Surrogate-model predictions

crystal; theory; remark; work of separation [J/m²]
Pm-3m SrMg(111) on Pm-3m YPd3(111); ML-r²SCAN+rVV10; -; 2.62
La2O3(0001) [P-3m1] with a Cu(110) [Fm-3m] overlayer; ML-r²SCAN+rVV10; this method failed a lab check: work of separation; 1.25
FeNi(100) [P4/mmm] with a ScSi(010) [Cmcm] overlayer; ML-r²SCAN+rVV10; -; 3.61
NbPd3(001) [I4/mmm] with a SrPd5(0001) [P6/mmm] overlayer; ML-r²SCAN+rVV10; -; 5.12
P6/mmm CoSn(0001) on R-3m Sb(0001); ML-r²SCAN+rVV10; -; 1.28
LiPd(10-11) [P-6m2] with a Rh(100) [Fm-3m] overlayer; ML-r²SCAN+rVV10; -; 3.56
YVO4(100) [I41/amd] with a KO(110) [Cmce] overlayer; ML-r²SCAN+rVV10; -; 0.96
BaF2(110)/Ru(0001) interface; ML-r²SCAN+rVV10; this method failed a lab check: a work of adhesion's change between two substrates; 0.5
Hf(0001) [P63/mmc] with a PtCoO2(0001) [R-3m] overlayer; ML-r²SCAN+rVV10; -; 7.43
RbLuSe2(0001) [R-3m] with a HfTe2(0001) [P-3m1] overlayer; ML-r²SCAN+rVV10; this method failed a lab check: work of separation; 0.4
Ni2Si(101) [Pnma] with an Ir3Si4(100) [Pnma] overlayer; ML-r²SCAN+rVV10; -; 3.54
BaTiSi3O9(0001) [P-6c2] with a Si(111) [Fd-3m] overlayer; ML-r²SCAN+rVV10; -; 2.39
P6/mmm ThNi2(0001) on Imm2 Cu2GeTe3(121); ML-r²SCAN+rVV10; -; 2.76
GaN(11-20) [P63mc] with a Ni2Ge(001) [Pnma] overlayer; ML-r²SCAN+rVV10; this method failed a lab check: work of separation; 2.14
Ti2N(110) [P42/mnm] with a Pd3B(001) [Pnma] overlayer; ML-r²SCAN+rVV10; -; 4.1
BiI3(01-12) [R-3] with an Ir3Si(110) [I4/mcm] overlayer; ML-r²SCAN+rVV10; this method failed a lab check: work of separation; 2.05
KAlF4(001) [P4/mbm] with a Rb2TeCl6(100) [Fm-3m] overlayer; ML-r²SCAN+rVV10; -; 0.12
FeP2(001) [Pnnm] with a ScAlN2(100) [Pmc21] [wurtzite (11-20)] overlayer; ML-r²SCAN+rVV10; -; 2.73
MgH2(110) [P42/mnm] with a Ta5B6(010) [Cmmm] overlayer; ML-r²SCAN+rVV10; this method failed a lab check: work of separation; 1.79
RuAl(100) [Pm-3m] with an AlB2(10-12) [P6/mmm] overlayer; ML-r²SCAN+rVV10; -; 6.9
SrCN2(01-12) [R-3m] with an AlAs(100) [F-43m] overlayer; ML-r²SCAN+rVV10; -; 1.09
YOF(0001) [R-3m] with a TaS2(0001) [P63/mmc] overlayer; ML-r²SCAN+rVV10; this method failed a lab check: work of separation; 0.3
Ba2ZrO4(001) [I4/mmm] with a MoC(10-11) [P-6m2] overlayer; ML-r²SCAN+rVV10; this method failed a lab check: work of separation; 0.88
I4/mmm Pt2Si(101) on F-43m ZnS(110); ML-r²SCAN+rVV10; this method failed a lab check: work of separation; 1.05